Predictions of a model fitted to DFT for materials that may not exist (not calculations)

[ML-r²SCAN] (211)-oriented Mo2BeB2 surface [#127]: surface energy = 3.00 J/m²
[ML-r²SCAN] (210)-oriented Ba4CaZr5O15 surface [#83]: surface energy = 1.30 J/m²
[ML-r2SCAN+rVV10] (210)-oriented Zn4BeTe5 surface [#82]: surface energy = 0.51 J/m²
[ML-r²SCAN] YMgCo2Rh2 [Imm2], (211) surface: surface energy = 1.82 J/m²
[ML-r²SCAN] Ho [Fm-3m], (111) surface: surface energy = 1.03 J/m²
[ML-r2SCAN+rVV10] (001)-oriented Ba2LaMg12Ni6Au6 surface [#115]: surface energy = 0.47 J/m²
[ML-r2SCAN+rVV10] (010)-oriented CaSb4O9 surface [#13]: surface energy = 0.86 J/m²
[ML-GGA-PBEsol] (111)-oriented Co9Ge surface [#83]: surface energy = 2.54 J/m²
[ML-r²SCAN] (103)-oriented Zn2ZrO4 surface [#74]: surface energy = 1.15 J/m²
[ML-r²SCAN] (001)-oriented Sc2InTe surface [#123]: surface energy = 0.46 J/m²
[ML-r²SCAN] (110)-oriented RbRuS2 surface [#15]: surface energy = 0.17 J/m²
[ML-r2SCAN+rVV10] (010)-oriented LaGa2AlS6 surface [#15]: surface energy = 0.54 J/m²
[ML-r²SCAN] (001)-oriented Rb3AsTeO3 surface [#62]: surface energy = 0.20 J/m²
[ML-r2SCAN+U] (010)-oriented NiAl4GeO9 surface [#9]: surface energy = 1.98 J/m²
[ML-r²SCAN] (1-11)-oriented Br4Cl5F15 surface [#1]: surface energy = 0.09 J/m²
[ML-r2SCAN+rVV10] La2RhGa [P21/m], (100) surface: surface energy = 0.93 J/m²
[ML-r2SCAN+rVV10] (101)-oriented HfZr2Ni4Bi2Sb2 surface [#121]: surface energy = 1.72 J/m²
[ML-r2SCAN+rVV10] (110)-oriented Ag2HgSnSe4 surface [#82]: surface energy = 0.46 J/m²
[ML-GGA-PBEsol] (331)-oriented SrPd2Sn surface [#225]: surface energy = 0.65 J/m²
[ML-r²SCAN] Y3TiO5(OH)3 [P21/m], (10-1) surface: surface energy = 0.76 J/m²
[ML-r²SCAN] (310)-oriented Mg4Ni surface [#87]: surface energy = 0.86 J/m²
[ML-r²SCAN] Eu3Cu2Zn2As4 [I-4], (100) surface: surface energy = 0.88 J/m²
[ML-r²SCAN] (001)-oriented LuGaO3 surface [#62]: surface energy = 1.61 J/m²
[ML-r²SCAN] (0001)-oriented Ti13Ir8Sn3O4 surface [#166]: surface energy = 1.37 J/m²